Learned estimates of DFT results for materials that may not exist.

Calculations on Y₂P₅PtSi₂ [P4/mbm, No. 127] with ML-r2SCAN yield a plasma energy of 2.67 eV.
Calculations on La₆SnBi₅ [C2/m, No. 12] with ML-r2SCAN+rVV10 yield a plasma energy of 2.43 eV.
With ML-r2SCAN, we obtain for TiWPd₆ [P6₃/mmc, No. 194] a plasma energy of 3.19 eV.
With ML-r2SCAN, we obtain for Ti₂MoTc [Fm3̄m, No. 225] a plasma energy of 7.18 eV.
With ML-r2SCAN, we obtain for PtGaSb [F4̄3m, No. 216] a plasma energy of 5.82 eV.
Calculations on Ba₂CuRhO₆ [C2/m, No. 12] with ML-r2SCAN yield a plasma energy of 1.02 eV.
With ML-r2SCAN, we obtain for Sc4Fe2Ag [P1] a plasma energy of 1.61 eV.
With ML-r2SCAN, we obtain for Y₂Np₄Al₁₀In₅Ag₁₅ [P4̄m2, No. 115] a plasma energy of 2.99 eV.
Calculations on Li₄Ca₃Mg₃Ga₃Cu₅ [F4̄3m, No. 216] with ML-r2SCAN yield a plasma energy of 4.23 eV.
With ML-r2SCAN+rVV10, we obtain for Ni₃IrTe₈ [R3̄m, No. 166] a plasma energy of 3.36 eV.
Calculations on Zr₃U₃Ti₂CuRh₃ [Cm, No. 8] with ML-r2SCAN yield a plasma energy of 1.87 eV.
Calculations on TiV₂Ir [F4̄3m, No. 216] with ML-r2SCAN yield a plasma energy of 4.12 eV.
Calculations on Sc₂SeO [P6₃/mmc, No. 194] with ML-r2SCAN yield a plasma energy of 2.27 eV.
Calculations on HfFe₅P₃ [P2₁/m, No. 11] with ML-r2SCAN yield a plasma energy of 1.71 eV.
With ML-r2SCAN, we obtain for Ba₄SrMn₃Ga₂₁Ir₄ [R3, No. 146] a plasma energy of 1.85 eV.
With ML-r2SCAN, we obtain for Mo₂₆Sn [Im3̄m, No. 229] a plasma energy of 5.56 eV.